formula; theory; remark; ideal work of separation [J m⁻²]
silica (101) [I-42d]/hexagonal rhenium (10-10), fit 2; ML-r2SCAN+rVV10; this method failed a lab check; 2.59